# A fitted model's guesses for materials that may not exist (not first-principles results)

ML-r2SCAN+rVV10 gives amorphous Al65B28Na7 oxide (remark: a learned potential made the glass) an E of 108 GPa.
ML-r2SCAN+rVV10 gives non-crystalline 79TiO2·21TeO2 (remark: a learned potential made the glass) an E of 93 GPa.
ML-r2SCAN+rVV10 predicts that non-crystalline 79SrO·21SiO2 (remark: a learned potential made the glass) has an E of 58 GPa.
ML-r2SCAN+rVV10 gives non-crystalline 54.7ZnO·16.3In2O3·18.6WO3·10.5ZrO2 (remark: a learned potential made the glass) an E of 89 GPa.
ML-r2SCAN+rVV10 gives a-Al69In15Si16 (remark: a learned potential made the glass) an E of 74 GPa.
ML-r2SCAN+rVV10 predicts that non-crystalline 88TeO2·12SiO2 (remark: a learned potential made the glass) has an E of 47 GPa.
ML-r2SCAN+rVV10 predicts that non-crystalline 61.9HfO2·27.6SrO·10.5Lu2O3 (remark: a learned potential made the glass) has an E of 108 GPa.
ML-r²SCAN gives a-Ta83Ni17 (remark: a learned potential made the glass; the modulus is about 15% above a fully relaxed glass's) an E of 139 GPa.
ML-r2SCAN+rVV10 gives non-crystalline Mg13Sb7Se80 (remark: a learned potential made the glass) an E of 18 GPa.
ML-r2SCAN+rVV10 predicts that amorphous Si40B30Li30 oxide (remark: a learned potential made the glass) has an E of 56 GPa.
ML-r2SCAN+rVV10 gives non-crystalline Ge7As9Te67Se17 (remark: a learned potential made the glass) an E of 18 GPa.
ML-r2SCAN+rVV10 predicts that non-crystalline 60La2O3·40Y2O3 (remark: a learned potential made the glass) has an E of 86 GPa.
ML-r²SCAN gives a-Co65Ta21Hf14 (remark: a learned potential made the glass; the modulus is about 15% above a fully relaxed glass's) an E of 150 GPa.
ML-r2SCAN+rVV10 predicts that non-crystalline 84.4HfO2·15.6P2O5 (remark: a learned potential made the glass) has an E of 107 GPa.
ML-r²SCAN gives a-Fe65Zn19Cu6P10 (remark: a learned potential made the glass; the modulus is about 15% above a fully relaxed glass's) an E of 122 GPa.
ML-r2SCAN+rVV10 predicts that non-crystalline Sc32Se68 (remark: a learned potential made the glass) has an E of 41 GPa.
ML-r2SCAN+rVV10 gives amorphous Al86Hf9Ba5 oxide (remark: a learned potential made the glass) an E of 144 GPa.
ML-r²SCAN gives amorphous W54Ga46 (remark: a learned potential made the glass; the modulus is about 15% above a fully relaxed glass's) an E of 154 GPa.
ML-r2SCAN+rVV10 gives amorphous Ge7Sb5Te66S22 (remark: a learned potential made the glass) an E of 19 GPa.
ML-r2SCAN+rVV10 predicts that non-crystalline Pt51Ta7Ge36N6 (2.247 g/cc) (remark: a learned potential made the glass) has an E of 101 GPa.
ML-r2SCAN+rVV10 gives non-crystalline 44.5Al2O3·23.5Nb2O5·31.9TiO2 (remark: a learned potential made the glass) an E of 124 GPa.
ML-r2SCAN+rVV10 gives non-crystalline Al15Sb31Te27Se27 (remark: a learned potential made the glass) an E of 24 GPa.
ML-r2SCAN+rVV10 gives non-crystalline Si0.82P0.18O0.699N0.927 (remark: a learned potential made the glass) an E of 170 GPa.
ML-r2SCAN+rVV10 predicts that non-crystalline Ge37Sb21Te18Se24 (remark: a learned potential made the glass) has an E of 30 GPa.
ML-r2SCAN+rVV10 predicts that amorphous Si35Ge38Se27 (remark: a learned potential made the glass) has an E of 65 GPa.
ML-r2SCAN+rVV10 gives non-crystalline 51.5B2O3·48.5CaO (remark: a learned potential made the glass) an E of 60 GPa.
ML-r2SCAN+rVV10 predicts that amorphous La74Ta26 oxide (remark: a learned potential made the glass) has an E of 84 GPa.
ML-r²SCAN predicts that a-Nb72Hf8P20 (remark: a learned potential made the glass; the modulus is about 15% above a fully relaxed glass's) has an E of 153 GPa.
ML-r2SCAN+rVV10 predicts that non-crystalline 54Al2O3·46Bi2O3 (remark: a learned potential made the glass) has an E of 78 GPa.
ML-r2SCAN+rVV10 gives amorphous C41H59 at 1.825 g/cm³ (remark: a learned potential made the glass) an E of 109 GPa.
ML-r²SCAN gives amorphous Fe77B12Ti11 (remark: a learned potential made the glass; the modulus is about 15% above a fully relaxed glass's) an E of 147 GPa.
ML-r2SCAN+rVV10 gives non-crystalline 50.4Ga2O3·33.1ZnO·16.5HfO2 (remark: a learned potential made the glass) an E of 112 GPa.